Rb2MoBr2F4 (C2/m) by ML-r2SCAN+U => hole mass 10 m_e
KNa2Ga2BiS6 (P2/m) by ML-r2SCAN+rVV10 => hole mass 1.4 m_e